Ca2TeSi2O7 [P-421m], (100) surface, from the bulk band edges by ML-hybrid DFT (HSE06) → IP 6.25 eV
TiN(001) deposited on MgGa₂O₄(001) (spinel structure) by ML-r2SCAN+rVV10 with HSE06 band edges → Schottky barrier to the conduction band 0.45 eV
monoclinic Ba₃Rh₃Al₈ [C2/m] by ML-DFT (r2SCAN) → predicted band gap Eg 0.00 eV
BaNb5P6IrO30 [P42/m], at 300 K by ML-DFT (r2SCAN) → κ_lat without phonon-isotope scattering 1.92 W/(m K)
monoclinic Hf₂MoO₆ [C2/m], (01-1) slab by ML-DFT (r2SCAN) → work function Φ 4.81 eV
tetragonal GaAlAs₂ [P-4m2], O atom occupying an As lattice site, growth conditions giving the lowest defect formation energy by ML-r2SCAN with HSE06 band edges (remark: further charges may be stable) → formation energy ΔEf with the Fermi level at the center of the bandgap 3.02 eV
tetragonal SrClF [P4/nmm], H in an interstitial position by ML-r2SCAN with HSE06 band edges (remark: further charges may be stable) → acceptor ionization energy (0/-) 4.71 eV
amorphous Si₂₇Ca₉.₅O₆₃.₅ by ML-r2SCAN+rVV10 (remark: a learned potential made the glass) → ΔE_form -3.09 eV per atom
P21/c Bi2O3(010) on Pm-3m TlCl(100) by ML-r2SCAN+rVV10 with HSE06 band edges → valence band offset Ev(Bi₂O₃) − Ev(TlCl) -0.67 eV
amorphous Al1O1.29N0.14 on In2AsP by ML-r2SCAN with hybrid band edges (remark: a learned potential made the glass; this method failed a lab check) → CBO (Al₁O₁.₂₉N₀.₁₄ minus In₂AsP) 3.06 eV
amorphous YTiN (atomic ratio Y:Ti:N = 72:24:4) by ML-DFT (r2SCAN) (remark: a learned potential made the glass; the modulus is about 15% above a fully relaxed glass's) → Young's modulus 43.3 GPa
I4/mmm SnF4(001) on P3121 Te(10-10) by ML-r2SCAN+rVV10 with HSE06 band edges → valence band offset Ev(SnF₄) − Ev(Te) -5.71 eV
I4/mmm Rb₂HgO₂(001)/I4/mmm Sr₂ZnN₂(001) heterostructure by ML-r2SCAN+rVV10 with HSE06 band edges → valence band offset Ev(Rb₂HgO₂) − Ev(Sr₂ZnN₂) -2.51 eV
tetragonal YZrAlPbO₇ [I4₁/a], single Pb ↔ Zr site swap, charge: 0 by ML-DFT (r2SCAN) → energy cost of swapping two nearby atoms 0.74 eV
amorphous P0.9Sc0.1O2.4 on InGaAs2 by ML-r2SCAN with hybrid band edges (remark: a learned potential made the glass; this method failed a lab check) → CBO (P₀.₉Sc₀.₁O₂.₄ minus InGaAs₂) 5.04 eV
monoclinic BaTe₄O₉ [C2/c], neutral missing O atom, under oxygen-rich conditions by ML-r2SCAN+U → E_f 2.54 eV
Au [Fm-3m], dilute Sn solute by ML-DFT (r2SCAN) → solution energy E_sol (elemental solute reference) 0.10 eV
triclinic Sc₃GaS₆ [P-1], (1-20) slab, from the bulk band edges by ML-DFT (r2SCAN) → IP 6.24 eV
Sn on H-terminated diamond(111) by ML-r2SCAN with HSE06 band edges (remark: this method failed a lab check) → Schottky barrier to the conduction band 4.85 eV
amorphous SiO₂ with a largely disordered CrZr overlayer by ML-DFT (r2SCAN) (remark: a learned potential made the glass; this method failed a lab check) → effective work function of the metal on the dielectric 3.50 eV
Nb₂Se/SiGe(100) by ML-DFT (r2SCAN) → γ_int 0.59 J/m²
monoclinic Na₃BP₂ [P2₁/c], Ni atom occupying a Na lattice site by ML-r2SCAN with HSE06 band edges (remark: further charges may be stable) → trap level Et − Ev (+/0) 0.77 eV
MnNb2O6 [C2221], (010) surface, from the bulk band edges by ML-DFT (r2SCAN) → IP 6.43 eV
ZrNi3 on AlGaN2(10-10) by ML-DFT (r2SCAN) → γ_int 1.15 J/m²